| Crystal | Method | Remark | Electron injection barrier [eV] |
|---|---|---|---|
| amorphous In₀.₆Zn₀.₄O₁.₃–monolayer MoS₂ interface | ML-r²SCAN with hybrid band edges | a learned potential made the glass; this method failed a lab check | -0.5 |
| amorphous Zr₀.₂Hf₀.₈O₂–SiGe₃ interface | ML-r²SCAN with hybrid band edges | a learned potential made the glass; this method failed a lab check | 2.2 |
| amorphous Ga₀.₆In₀.₄O₁.₅–4H-SiC interface | ML-r²SCAN with hybrid band edges | a learned potential made the glass; this method failed a lab check | -1.8 |
| amorphous Sc₀.₅Ti₀.₅O₁.₀₇N₀.₄₆–GaN interface | ML-r²SCAN with hybrid band edges | a learned potential made the glass; this method failed a lab check | 0.5 |
| amorphous Si0.6Zr0.4O2 on Ge | ML-r²SCAN with hybrid band edges | a learned potential made the glass; this method failed a lab check | 3.4 |
| amorphous Ti₀.₆Er₀.₄O₁.₈–4H-SiC interface | ML-r²SCAN with hybrid band edges | a learned potential made the glass; this method failed a lab check; 4f levels left out | -0.3 |
| amorphous Ta0.8Zr0.2O2.4 on monolayer MoS2 | ML-r²SCAN with hybrid band edges | a learned potential made the glass; this method failed a lab check | 1.2 |
| amorphous Mg₀.₈Hf₀.₂O₁.₂–Ga₂AsP interface | ML-r²SCAN with hybrid band edges | a learned potential made the glass; this method failed a lab check | 1.4 |
| amorphous N0.7Zr0.3O1.65 on 4H-SiC | ML-r²SCAN with hybrid band edges | a learned potential made the glass; this method failed a lab check | 0.8 |
| amorphous Hf₀.₇Ta₀.₃O₂.₁₅–GaSb interface | ML-r²SCAN with hybrid band edges | a learned potential made the glass; this method failed a lab check | 1.9 |
| amorphous PrN₀.₆O₀.₆–monolayer MoS₂ interface | ML-r²SCAN with hybrid band edges | a learned potential made the glass; this method failed a lab check; 4f levels left out | 1.7 |
| amorphous ErPrO₃–GaSb interface | ML-r²SCAN with hybrid band edges | a learned potential made the glass; this method failed a lab check; 4f levels left out | 2.1 |
| amorphous Ti2Y2O7 on GaN | ML-r²SCAN with hybrid band edges | a learned potential made the glass; this method failed a lab check | 1.1 |
| amorphous Si₀.₈B₀.₂O₁.₉–monolayer MoTe₂ interface | ML-r²SCAN with hybrid band edges | a learned potential made the glass; this method failed a lab check | 2.6 |
| amorphous Hf₀.₉Sc₀.₁O₁.₉₅–4H-SiC interface | ML-r²SCAN with hybrid band edges | a learned potential made the glass; this method failed a lab check | 0.9 |
| amorphous Si₀.₉In₀.₁N₂.₀₅–GaN interface | ML-r²SCAN with hybrid band edges | a learned potential made the glass; this method failed a lab check | 1.1 |